crystal & symmetry & functional & effective mass of electrons [m₀] \\
\hline
RuHgCl4 & P-1, No. 2 & ML-r2SCAN+U+rVV10 & 2.45 \\